# Values estimated by a neural network for possibly hypothetical materials (not first-principles results)

Fm3̄m PbSe(100) deposited on Fddd Sc₂Te₃(001)
functional: ML-r²SCAN+rVV10
remark: this method failed a lab check
work of separation (WoS): 0.56 J/m^2